{"formula": "monoclinic Y2ZrGeTe6", "sg": "P2/c, no. 13", "xc": "ML-HSE06", "predicted band-gap energy [eV]": 0.90}